CdSbSe2Cl (Pnma), (101) facet
functional: ML-r2SCAN+rVV10
E_vac − E_VBM: 5.95 eV

P4/mmm CuAu(001) on P63mc AlN(0001)A, fit 2
functional: ML-r2SCAN+rVV10 with HSE06 band edges
remark: this method failed a lab check
Schottky barrier height for electrons: 2.90 eV

Si2N2O(100) [Cmc21]/Sr2Nb2O7(010) [Cmc21] stack
functional: ML-r2SCAN+rVV10 with HSE06 band edges
valence band offset Ev(Si2N2O) − Ev(Sr2Nb2O7): 0.61 eV

La3Hf4Bi21Se48 (P4/mmm)
functional: ML-r2SCAN+rVV10
predicted bandgap: 0.04 eV

NaLiMo2Ir2O8 (P21)
functional: ML-DFT (r2SCAN)
remark: without LO-TO splitting
highest-frequency Γ mode without LO–TO splitting: 740 cm^-1

La4As2O4Se5 (P1)
functional: ML-DFT (r2SCAN)
static dielectric constant κ: 20.4

Ba5Sb3F (Aea2)
functional: ML-r2SCAN and HSE06
high-frequency relative permittivity: 7.85

1L GaS/Rh(111) interface
functional: ML-r2SCAN+rVV10 with HSE06 band edges
remark: this method failed a lab check
Schottky barrier height for electrons: 1.00 eV

ErAu/AlN(000-1)
functional: ML-r2SCAN with HSE06 band edges
remark: this method failed a lab check; 4f levels left out
Schottky barrier height for electrons: 2.00 eV

HoRhB (P42/mmc)
functional: ML-DFT (r2SCAN)
plasma frequency ωp: 4.17 eV

Hf2TaC3 (Immm), (001) surface
functional: ML-DFT (r2SCAN)
E_surf: 1.80 J/m2

NH4Zn2(BO3)F2 (R3)
functional: ML-r2SCAN+rVV10
remark: without LO-TO splitting
highest-frequency Γ mode without LO–TO splitting: 3647 cm^-1

interface of In0.1875Ga0.8125As0.625Sb0.375 with InxAl1−xAs (x = 0.75), coherently strained to (001)-oriented InP
functional: ML-HSE06 with spin–orbit coupling
remark: this method failed a lab check
conduction band offset Ec(In0.75Al0.25As) − Ec(In0.1875Ga0.8125As0.625Sb0.375): -0.11 eV

YPt2(100) [Fd-3m]/LaAsTe(001) [Pnma] interface
functional: ML-r2SCAN+rVV10 with HSE06 band edges
remark: this method failed a lab check
Schottky barrier height for electrons: 0.04 eV

Rb5Ba3Ra2V5S20 (P21/m)
functional: ML-r2SCAN+rVV10
predicted bandgap: 1.59 eV

Ag3VTe2Se2 (Cmm2), (100) facet, from the bulk band edges
functional: ML-r2SCAN+rVV10
E_vac − E_VBM: 4.51 eV

La24TeAs12P3S8 (P-1)
functional: ML-r2SCAN+rVV10
plasma frequency ωp: 3.05 eV

Cr(SeO3)F (P-1), at 300 K
functional: ML-DFT (r2SCAN)
isotope-pure lattice thermal conductivity (LTC): 8.9 W/m·K

NbVCu2Se2S2 (P3)
functional: ML-GW (G0W0@r2SCAN)
predicted bandgap: 0.38 eV

K2AgLiO2 (Fmmm), (010) facet
functional: ML-DFT (r2SCAN)
E_surf: 0.37 J/m2

Si0.71B0.29O1.3N0.37 glass
functional: ML-r2SCAN with HSE06's shift
remark: a learned potential made the glass; this method failed a lab check
predicted Tauc bandgap Eg: 5.71 eV

Bi(0001)–Ti-terminated Ti3SiC2(0001) interface
functional: ML-r2SCAN+rVV10
remark: this method failed a lab check
interface separation energy: 1.89 J/m2

RaCa9As7P (Pm)
functional: ML-r2SCAN+rVV10
formation energy per atom: -1.37 eV/atom

amorphous Si78Ti22 oxide
functional: ML-DFT (r2SCAN)
remark: a learned potential made the glass
energy of formation (E_form): -2.94 eV/atom